Estimates, from a fitted model

Columns: ML-estimated electron affinity χ [eV]; ML-estimated incompressibility [GPa]; ML-estimated band gap E_g [electron volts]
GeMgSb2 4.1 49 0.9
O6Si2Sn 4.4 100 5.4
K6Mg3Sn3H2S13 3.1 21 2.9
Bi2CsI5Te 3.7 14 1.1
S0.7O0.3 3.6 9 2.9